Estimates, from a fitted model

For each compound: ML-estimated Vickers hardness [GPa]; ML-estimated polycrystalline bulk modulus [gigapascals]
EuCo is 1.45, 38
LaY2IO4 is 4.46, 70
Tl2Ag4S3 is 0.462, 37
Rh3HfCe is 4.71, 160
TlIF4 is 1.00, 19
RuS1.9008Se0.0192 is 18.3, 190
Ti2LiS is 4.25, 100
As0.3Sb1.7O3 is 2.52, 31
Hf0.16Nb0.84B2 is 24.4, 280
FeB0.8C3.2 is 18.0, 210
In10Sc11 is 1.32, 68
Mo6BiO8 is 9.0, 150
RuNi7 is 1.67, 200
ZrGa12 is 3.02, 70
Ge2RhSiY is 4.46, 120
Tl6TiNa2Se6 is 0.73, 22
SiBi1.37Sb0.539As0.011 is 1.73, 42
Lu3Al4.75Ga0.25O12 (Ia-3d, No. 230) is 15.2, 190
EuGa2Ge2 is 4.16, 56
Cu0.95Ag0.05 is 2.66, 140
NdSiRh3 is 4.92, 150
Au3Si is 3.00, 130
Co0.7V0.3C is 16.5, 250
Gd2CO is 9.2, 130
Ni2BaB2 is 7.7, 80
Ga4SiC4 (P63mc, No. 186) is 10.0, 160
B3Sc2 is 18.3, 170
Hg2ZnAl2Te2Se4 is 1.62, 41
Sn3Tc4CdAl2 is 5.3, 140
Tm2Ta is 1.54, 70
Pb2C is 2.02, 55
B12Co is 29.3, 220